Surrogate-model predictions

At the surrogate HSE level, the (Ti$_{\mathrm{B}}$ + Ta$_{\mathrm{B}}$) complex in cubic BAs in F$\bar{4}$3m, cubic shows a binding energy (energy cost of separating the pair) for neutral pair from neutral constituents of 0.37 eV.

According to ML-predicted HSE, the (V$_{\mathrm{In}}$ + Sb$_{\mathrm{Zn}}$) complex in InGaZnO$_{4}$ in P2/m, monoclinic (an ordered alloy) (remark: shallow levels aren't counted) has a (0/2-) level relative to the valence band maximum of 2.98 eV.

At the ML-estimated HSE level, Ag on Si's site next to Sb on Si's site in 3C-SiC in F-43m shows a binding energy (energy cost of separating the pair) for (Ag$_{\mathrm{Si}}$–Sb$_{\mathrm{Si}}$)$^{2-}$ formed from Ag$_{\mathrm{Si}}^{3-}$ + Sb$_{\mathrm{Si}}^{+}$ of 1.1 eV.

According to ML-predicted HSE, N on O's site next to interstitial Fe in wurtzite ZnO in P63mc (remark: shallow levels aren't counted) has a (+/0) level relative to the valence band maximum of 2.05 eV.

According to ML-predicted HSE, the (Na$_{\mathrm{i}}$ + S$_{\mathrm{O}}$) complex in monoclinic HfO$_{2}$ has a binding energy (energy cost of separating the pair) for E$_{F}$ = E$_{v}$ + E$_{g}$/2 of 0.14 eV.

At the estimated HSE level, the (Fe$_{\mathrm{i}}$ + Cr$_{\mathrm{i}}$) complex in diamond cubic Si shows a binding energy (energy cost of separating the pair) for (Cr$_{\mathrm{i}}$–Fe$_{\mathrm{i}}$)$^{0}$ formed from Cr$_{\mathrm{i}}^{0}$ + Fe$_{\mathrm{i}}^{0}$ of 0.56 eV.

According to ML-predicted HSE, the (P$_{\mathrm{N}}$ + La$_{\mathrm{B}}$) complex in h-BN has a binding energy (energy cost of separating the pair) for (La$_{\mathrm{B}}$–P$_{\mathrm{N}}$)$^{2-}$ formed from La$_{\mathrm{B}}^{-}$ + P$_{\mathrm{N}}^{0}$ + e⁻ of 1.39 eV.

At the surrogate r²SCAN level, Ge migration by the interstitial mechanism in CdTe in F-43m (zinc-blende, charge +4) shows a migration barrier of 1.22 eV.

At the ML-predicted r²SCAN level, diffusion of interstitial As in bixbyite In$_{2}$O$_{3}$ in Ia$\bar{3}$, cubic (1+ charge state) shows a migration barrier of 1.12 eV.

According to ML-estimated HSE, the (Cu$_{\mathrm{i}}$ + V$_{\mathrm{Ge}}$) complex in α-Ge (remark: shallow levels aren't counted) has a (2-/3-) level relative to the valence band maximum of 0.54 eV.

At the ML-predicted HSE level, the (Li$_{\mathrm{i}}$ + C$_{\mathrm{i}}$) complex in α-Al$_{2}$O$_{3}$ shows a binding energy (energy cost of separating the pair) for (C$_{\mathrm{i}}$–Li$_{\mathrm{i}}$)$^{-}$ formed from C$_{\mathrm{i}}^{2-}$ + Li$_{\mathrm{i}}^{+}$ of 1.88 eV.

According to surrogate HSE, the (Y$_{\mathrm{Hf}}$ + C$_{\mathrm{Hf}}$) complex in HfSiO$_{4}$ in I4$_{1}$/amd, tetragonal (remark: shallow levels aren't counted) has a (0/-) level relative to the valence band maximum of 1.14 eV.

At the ML-HSE level, diffusion of interstitial Cr in tetragonal ZrO$_{2}$ in P4$_{2}$/nmc, tetragonal (3+ charge state) shows a migration barrier of 2.4 eV.

At the estimated HSE level, the (O$_{\mathrm{i}}$ + Sr$_{\mathrm{Si}}$) complex in beta-Si$_{3}$N$_{4}$ shows a binding energy (energy cost of separating the pair) for (Sr$_{\mathrm{Si}}$–O$_{\mathrm{i}}$)$^{0}$ formed from Sr$_{\mathrm{Si}}^{0}$ + O$_{\mathrm{i}}^{0}$ of 1.76 eV.

According to ML-estimated HSE, the (K$_{\mathrm{i}}$ + Al$_{\mathrm{C}}$) complex in diamond (C) has a binding energy (energy cost of separating the pair) for (Al$_{\mathrm{C}}$–K$_{\mathrm{i}}$)$^{+}$ formed from Al$_{\mathrm{C}}^{0}$ + K$_{\mathrm{i}}^{+}$ of 0.85 eV.

At the ML-predicted HSE level, the (I$_{\mathrm{O}}$ + As$_{\mathrm{Mg}}$) complex in periclase (MgO) (remark: shallow levels aren't counted) shows a (4+/3+) level relative to the valence band maximum of 1.69 eV.

At the surrogate HSE level, the (Hf$_{\mathrm{Si}}$ + F$_{\mathrm{O}}$) complex in zircon (ZrSiO$_{4}$) (remark: shallow levels aren't counted) shows a (+/-) level's depth below the conduction band minimum of 1.16 eV.

At the surrogate r²SCAN level, Ag migration by the interstitial mechanism in Cu2O in Pn-3m (cuprite, charge +1) shows a migration barrier of 0.18 eV.

At the estimated r²SCAN level, Ta migration by the interstitial mechanism in GaN in P63mc (wurtzite, charge +1) shows a migration barrier of 1.39 eV.

According to estimated r²SCAN, diffusion of interstitial Pd in zinc-blende AlAs in F$\bar{4}$3m, cubic (1+ charge state) has a migration barrier of 0.41 eV.

At the ML-estimated HSE level, the (Ti$_{\mathrm{Ga}}$ + Te$_{\mathrm{P}}$) complex in zinc-blende GaP in F$\bar{4}$3m, cubic shows a binding energy (energy cost of separating the pair) for (Te$_{\mathrm{P}}$–Ti$_{\mathrm{Ga}}$)$^{0}$ formed from Te$_{\mathrm{P}}^{+}$ + Ti$_{\mathrm{Ga}}^{-}$ of 0.83 eV.

According to ML-predicted HSE, Ag migration by the vacancy mechanism in ZnTe in F-43m (zinc-blende, on Zn's site, paired with a vacancy of Zn, charge -3) has a migration barrier of 1.29 eV.

According to surrogate HSE, O on S's site next to interstitial Mo in 2H-MoS2 in P63/mmc has a binding energy (energy cost of separating the pair) for (O$_{\mathrm{S}}$–Mo$_{\mathrm{i}}$)$^{+}$ formed from O$_{\mathrm{S}}^{0}$ + Mo$_{\mathrm{i}}^{+}$ of 0.29 eV.

At the ML-HSE level, the (Re$_{\mathrm{W}}$ + F$_{\mathrm{S}}$) complex in 2H-WS$_{2}$ (remark: shallow levels aren't counted) shows a (+/0) level relative to the valence band maximum of 0.49 eV.